Rough figures, taken from calculations and perturbed at random

Within approximate HSE06, substitutional Ta on the Hf site paired with substitutional S on the O site in m-HfO2 (remark: the host may rearrange around S_O–Ta_Hf(+7); S_O–Ta_Hf(+7) may not be converged; S_O–Ta_Hf(+5) may not be converged; the host may rearrange around S_O–Ta_Hf(+5); a level of S_O–Ta_Hf may be missing) is found to have a transition level above valence band (+7/+5) of 0.28 eV.